ML-r²SCAN gives amorphous Fe68Si19Y13 (remark: a learned potential made the glass) a density of 6.32 g/cm³.
ML-r2SCAN+rVV10 with HSE06 band edges predicts that R-3m KDyS2(0001) contacted by Im-3m Cr(111) (remark: this method failed a lab check; 4f levels left out) has a Schottky barrier Φ_n of 2.54 eV.
ML-r2SCAN+U gives Mn2TeO6 (P42/mnm) (at 300 K) a lattice thermal conductivity without isotope scattering of 14.1 W m⁻¹ K⁻¹.
ML-HSE predicts that InMnIrO6 (No. 9) has an estimated bandgap of 1.16 eV.